Within ML-r²SCAN+rVV10, CsHgLiS2 [I-4m2, #119] is found to have a hole mass (along c) of 1.04 m_e. Within ML-r2SCAN, BaO8PdV2 [C2/m, #12] is found to have a highest polar longitudinal frequency of 970 cm-1. Within ML-r²SCAN+U, Ca3Fe2O6 [I4/mmm] is found to have a vibrational free energy (50 K) of 58.7 meV/atom. Sc3In2 [Cmcm] was studied in ML-PBEsol, where its states at Fermi level equals 0.93 per eV per atom. Within ML-r²SCANh, Ag16SbCu8P7S32 [I-4] is found to have a density of 4.66 g/cm³. Cl7CuGe7Li12O10 [P-1, #2] was studied in ML-r2SCAN, where its predicted least direct gap with spin-orbit coupling equals 2.60 eV. lead zinc vanadate hydroxide [P2_12_12_1, #19] was studied in ML-r²SCAN+U, where its largest spin moment within a sphere equals 0.92 μB. Cs3Sc2UTe6 [C2/m] was studied in ML-r²SCAN+rVV10 shifted to the HSE06 gap, where its onset of direct absorption at 1 per μm equals 1.19 eV.